Within ML-r2SCAN+rVV10, BiK2CsCl6 (#148) is found to have a formation energy of -1.9 eV per atom. F-43m ZnS(110) on C2/c LaNbO4(22-1) was studied in ML-r2SCAN+rVV10 with HSE06 band edges, where its valence offset (film less substrate) equals 1.9 eV. monolayer α-In2Se3 (tetrahedral In down) on As(0001) was studied in ML-r2SCAN+rVV10, where its unrelaxed work of separation equals 0.2 J/m². fcc Co(111)/rock-salt KI(110) was studied in ML-r2SCAN+rVV10 with HSE06 band edges (remark: this method failed a lab check), where its electron barrier equals 1.6 eV. Within ML-r2SCAN with HSE06 band edges, Zr-site vanadium in TiZrPb2O6 (#160) (remark: further charges may be stable) is found to have a transition level above valence band (+1/0) of 2.1 eV. Within ML-r2SCAN+rVV10, amorphous Co30Hf28Si22Ba20 oxide (remark: a learned potential made the glass) is found to have a density of 5.8 g/cm³. Nb2N (#164) was studied in ML-r2SCAN, where its bulk modulus equals 259 GPa. Within ML-HSE06, Mn4Sr7O12 (#14) is found to have an estimated band gap of 3.1 eV. Within ML-r2SCAN+rVV10, a stack of two Pt2CsS3 monolayers (remark: this method failed a lab check) is found to have a work of separation of 0.38 J/m². Pt2TiO6 (Pmn21) was studied in ML-r2SCAN+U, where its hole mass equals 2.8 m_e. The (110) facet of HgBaBr4 (#88) was studied in ML-r2SCAN, where its ionization energy equals 7.0 eV. Ta2NbIr (P63mc) was studied in ML-r2SCAN, where its bulk modulus equals 249 GPa. the xenotime TbPO4(100)/monoclinic Nb2O5(001) interface was studied in ML-r2SCAN+rVV10 with HSE06 band edges (remark: 4f levels left out), where its valence offset (film less substrate) equals -0.2 eV. Within ML-HSE06, P3Te2S (P-3m1) is found to have an estimated band gap of 0.0 eV. Within ML-r2SCAN, IrRh3P4Te4 (#146) is found to have an electronic permittivity by r2SCAN of 19. Within ML-r2SCAN+rVV10 with HSE06 band edges, the interface between Al(111) and baddeleyite-structured ZrO2(−111) is found to have an electron barrier of 1.1 eV.